Machine-learning estimates, not calculations

estimated r2SCAN+rVV10 gives MAX-phase V2GaC (10-10) on tetragonal GeO2 (110) (remark: this method failed a lab check: work of separation) a work of separation per unit area of 1.6 J m-2. estimated r2SCAN+rVV10 predicts that Cmcm ZrSi2(001) on I4/mmm TiGa3(112) has a work of separation per unit area of 2.4 J m-2.